Estimates for ideal, clean interfaces

## Cmcm TiSi2(010) on Fm-3m AcH2(111)
ML-predicted r2SCAN+rVV10 results
ideal work of separation (W$_{sep}$): 2.06 J/m2

## orthorhombic Ni$_{2}$Ge(100) on top of fcc Au(110)
ML-predicted r2SCAN+rVV10 results
ideal work of separation (W$_{sep}$): 2.32 J/m2